LiRuU2Se4Cl in P-6c2 by ML-HSE → predicted bandgap 0.74 eV
PbGeS4 in Pban by ML-HSE → predicted bandgap 1.62 eV
Na3Zn6In2GaS12 in P1 by an ML model of an optimally tuned hybrid with spin-orbit coupling → predicted bandgap 3.70 eV
ZrSi2N4 in Pbca by ML-HSE → predicted bandgap 3.32 eV
C14H11LaN2O11 in P-1 by ML-HSE → predicted bandgap 3.82 eV
Sr2Nd2O5 in Cmcm by ML-GW (G₀W₀@r²SCAN) (remark: 4f levels left out) → predicted bandgap 5.25 eV
BaGe2O4 in F-43m by ML-HSE → predicted bandgap 4.45 eV
barium lithium orthosilicate (Li2BaSiO4) in P3_121 by ML-HSE → predicted bandgap 6.31 eV
ordered CaTe0.75S0.25 in P-4m2 by ML-G0W0 with spin-orbit coupling → predicted bandgap 4.05 eV
hafnium tungstate (HfW2O8) in R-3 by ML-HSE → predicted bandgap 5.51 eV
C15H21NO2 in P-1 by ML-HSE → predicted bandgap 4.47 eV
Lu12Zr11PO41N in Cm by an ML model of an optimally tuned hybrid with spin-orbit coupling → predicted bandgap 5.71 eV
Ba23Sr8PdO32 in P4/mmm by ML-HSE → predicted bandgap 2.43 eV
Sn3AsN3 in P6_3mc by ML-HSE → predicted bandgap 0.77 eV
CsEuCr2O8 in P-3m1 by ML-HSE → predicted bandgap 3.20 eV
TlNdSiS4 in P2_1 by ML-HSE (remark: 4f levels left out) → predicted bandgap 3.22 eV